Surrogate-model predictions

We ran ML-estimated r2SCAN+rVV10 on the trigonal BaMg2Sb2(10-11)/TiO2(100) (P4_2/mnm) interface and found that its work of separation is 0.72 J/m^2.
We ran ML-estimated r2SCAN+rVV10 on Fd-3m SrPd2(111) on Pnnm FeP2(010) (remark: this method failed a lab check: work of separation) and found that its work of separation is 2.45 J/m^2.
We ran ML-estimated r2SCAN+rVV10 on the orthorhombic SnWO4(010)/hexagonal K3P(10-10) interface and found that its work of separation is 0.92 J/m^2.
We ran ML-estimated r2SCAN+rVV10 on Ca(001) on a TaSi2(10−11) (C40 type) substrate (remark: this method has passed no lab check, and failed one on pairs that react) and found that its work of separation is 2.05 J/m^2.